Estimated by a model fitted to DFT

estimated r²SCAN+rVV10 run on orthorhombic RuB2(110)/wurtzite CuI(10-10) interface (remark: this method failed a lab check: work of separation) finished: ideal work of separation = 1.01 J/m^2
estimated r²SCAN+rVV10 run on orthorhombic Mo2C(010)/monoclinic ScTaO4(010) interface (remark: this method failed a lab check: work of separation) finished: ideal work of separation = 2.54 J/m^2
estimated r²SCAN+rVV10 run on tetragonal Bi2O2Te(103)/cubic NaBr(110) interface finished: ideal work of separation = 0.38 J/m^2
estimated r²SCAN+rVV10 run on C2/m Gd3BiO3(20-1) on P-3m1 Nd2O3(0001) finished: ideal work of separation = 1.34 J/m^2
estimated r²SCAN+rVV10 run on bcc Li(110)/tetragonal MoO2(101) interface finished: ideal work of separation = 2.91 J/m^2
estimated r²SCAN+rVV10 run on fcc Pd(111)/hexagonal CdSe(0001)A interface (remark: this method failed a lab check: work of separation) finished: ideal work of separation = 1.73 J/m^2
estimated r²SCAN+rVV10 run on Fm-3m MgSe(100) on I-42d SiO2(001) finished: ideal work of separation = 1.15 J/m^2
estimated r²SCAN+rVV10 run on rock-salt NdTe(100)/rhombohedral Ni3Se2(01-12) interface finished: ideal work of separation = 1.26 J/m^2
estimated r²SCAN+rVV10 run on cubic ScPdSb(110)/rhombohedral KPrS2(10-14) interface finished: ideal work of separation = 0.78 J/m^2
estimated r²SCAN+rVV10 run on C15 YNi2(100)/hexagonal Ti2InN(0001) interface finished: ideal work of separation = 3.81 J/m^2
estimated r²SCAN+rVV10 run on cubic KMgF3(100)/half-Heusler YNiSb(100) interface finished: ideal work of separation = 0.65 J/m^2
estimated r²SCAN+rVV10 run on TiSi2(010) [Cmcm]/hexagonal Nb3Se4(11-20) interface finished: ideal work of separation = 1.96 J/m^2
estimated r²SCAN+rVV10 run on pyrite-type PdAs2(110)/cubic ZrMo2(110) interface finished: ideal work of separation = 3.79 J/m^2
estimated r²SCAN+rVV10 run on hexagonal NbSi2(10-10)/cubic Tl2PtCl6(110) interface (remark: this method failed a lab check: work of separation) finished: ideal work of separation = 1.82 J/m^2
estimated r²SCAN+rVV10 run on Fm-3m ZrB12(100) on I-42d SiO2(100) (remark: this method failed a lab check: work of separation) finished: ideal work of separation = 1.99 J/m^2
estimated r²SCAN+rVV10 run on Fm-3m SnTe(110) on Pm-3m Sr3BiN(110) finished: ideal work of separation = 0.71 J/m^2
estimated r²SCAN+rVV10 run on R-3m LiPb(11-20) on Cmcm ZrSi2(021) finished: ideal work of separation = 1.22 J/m^2
estimated r²SCAN+rVV10 run on Pm-3m TiTc(100) on Pa-3 ZnSe2(110) (remark: this method failed a lab check: work of separation) finished: ideal work of separation = 3.26 J/m^2
estimated r²SCAN+rVV10 run on P-6m2 NbN(10-12) on Cmcm TaB(001) finished: ideal work of separation = 4.62 J/m^2
estimated r²SCAN+rVV10 run on Fm-3m Cu(110) on P4/nmm ZrSiS(001) finished: ideal work of separation = 1.47 J/m^2
estimated r²SCAN+rVV10 run on tetragonal Y2BiO2(001)/orthorhombic Ru5Si3(100) interface finished: ideal work of separation = 2.79 J/m^2
estimated r²SCAN+rVV10 run on Fm-3m Pt(110) on Pm-3n Mo3Ge(100) finished: ideal work of separation = 5.52 J/m^2
estimated r²SCAN+rVV10 run on P63/mmc PtSb(10-11) on F-43m ScAuSn(100) (remark: this method failed a lab check: work of separation) finished: ideal work of separation = 2.46 J/m^2
estimated r²SCAN+rVV10 run on tetragonal CoPt(001)/rhombohedral RbDyO2(10-11) interface (remark: this method failed a lab check: work of separation) finished: ideal work of separation = 0.6 J/m^2